1. δ-ZnCl₂(110) with a cubic Ir(111) overlayer: ML-r²SCAN+rVV10 with HSE06 band edges (remark: this method failed a lab check) electron Schottky barrier 2.40 eV
2. tetragonal NaMgAs(001) with a B20 PdGa(111) overlayer: ML-r²SCAN+rVV10 with HSE06 band edges (remark: this method failed a lab check) electron Schottky barrier 0.77 eV
3. P63/mmc Os(0001) on Pnma Sn2S3(101): ML-r²SCAN+rVV10 with HSE06 band edges (remark: this method failed a lab check) electron Schottky barrier 0.60 eV
4. Cmcm CrB(021) on P4/nmm WO3(001): ML-r²SCAN+rVV10 with HSE06 band edges (remark: this method failed a lab check) electron Schottky barrier -0.82 eV
5. Fm-3m Ir(100) on Ia-3 Y2O3(110): ML-r²SCAN+rVV10 with HSE06 band edges (remark: this method failed a lab check) electron Schottky barrier 2.47 eV
6. trigonal BaZnO₂(0001) with a cubic VN(100) overlayer: ML-r²SCAN+rVV10 with HSE06 band edges (remark: this method failed a lab check) electron Schottky barrier 1.03 eV
7. orthorhombic LaInO₃(100) with a hexagonal Ru(10-10) overlayer: ML-r²SCAN+rVV10 with HSE06 band edges (remark: this method failed a lab check) electron Schottky barrier 1.40 eV
8. chalcopyrite MgGeP₂(110) with a fcc Rh(111) overlayer: ML-r²SCAN+rVV10 with HSE06 band edges (remark: this method failed a lab check) electron Schottky barrier 0.85 eV
9. cubic CdTe(111)B with a tetragonal TaO₂(100) overlayer: ML-r²SCAN+rVV10 with HSE06 band edges (remark: this method failed a lab check) electron Schottky barrier 0.29 eV
10. rhombohedral CaSnF₆(01-12) with a bcc Mo(111) overlayer: ML-r²SCAN+rVV10 with HSE06 band edges (remark: this method failed a lab check) electron Schottky barrier 0.93 eV
11. zinc-blende ZnTe(110) with a hexagonal PtSn(10-10) overlayer: ML-r²SCAN+rVV10 with HSE06 band edges (remark: this method failed a lab check) electron Schottky barrier 1.37 eV
12. tetragonal SnF₄(001) with an A15 Cr₃Si(100) overlayer: ML-r²SCAN+rVV10 with HSE06 band edges (remark: this method failed a lab check) electron Schottky barrier 0.09 eV